According to an ML model of a learned potential, non-crystalline Ge19Ga16S65 has a density (d) of 2.85 g/cc.
According to an ML model of a learned potential, non-crystalline Ta0.42Si0.4Y0.18O1.29N0.553 has a density (d) of 5.59 g/cc.
According to an ML model of a learned potential, amorphous Si73Al17Sr10 oxynitride with 23% N has a density (d) of 2.77 g/cc.
At the ML model of a learned potential level, amorphous Si69La14Al12Sc5 oxide shows a density (d) of 2.92 g/cc.
According to an ML model of a learned potential, amorphous Mg57Ga38Y5 oxide has a density (d) of 3.68 g/cc.
According to an ML model of a learned potential, non-crystalline As49Ga6Te21S24 has a density (d) of 4.41 g/cc.
At the ML model of a learned potential level, non-crystalline As14S15Se47Te24 shows a density (d) of 4.39 g/cc.
According to an ML model of a learned potential, non-crystalline Si0.61Ti0.39O1.769N0.154 has a density (d) of 2.82 g/cc.
According to an ML model of a learned potential, non-crystalline Sb21Ge4Se69Te6 has a density (d) of 4.89 g/cc.
At the ML model of a learned potential level, amorphous Se84Al16 oxynitride with 40% N shows a density (d) of 3.68 g/cc.
According to an ML model of a learned potential, non-crystalline As16S84 has a density (d) of 2.35 g/cc.
According to an ML model of a learned potential, non-crystalline As14Sb6Se32S48 has a density (d) of 3.35 g/cc.
At the ML model of a learned potential level, amorphous Mg57Al19Sc19Y5 oxide shows a density (d) of 3.32 g/cc.
According to an ML model of a learned potential, amorphous As51Si35Te14 has a density (d) of 4.18 g/cc.
At the ML model of a learned potential level, non-crystalline Si0.87La0.07Ti0.06O1.066N0.599 shows a density (d) of 2.95 g/cc.
At the ML model of a learned potential level, amorphous Si49La42Al9 oxide shows a density (d) of 4.23 g/cc.
According to an ML model of a learned potential, amorphous La70As30 oxide has a density (d) of 5.53 g/cc.
According to an ML model of a learned potential, amorphous Ge13Sb8Te64S15 has a density (d) of 5.16 g/cc.
According to an ML model of a learned potential, amorphous Ga85Mg15 oxide has a density (d) of 4.10 g/cc.
At the ML model of a learned potential level, amorphous Mg58Si26Ta16 oxide shows a density (d) of 4.00 g/cc.
According to an ML model of a learned potential, amorphous Ge33As25S42 has a density (d) of 3.62 g/cc.
According to an ML model of a learned potential, non-crystalline Si0.61Ta0.32La0.07O1.545N0.386 has a density (d) of 4.44 g/cc.
According to an ML model of a learned potential, non-crystalline 42.2SrO–20.5La2O3–37.3SiO2 (mol%) has a density (d) of 4.65 g/cc.
At the ML model of a learned potential level, amorphous Se52Ti31Al17 oxide shows a density (d) of 3.66 g/cc.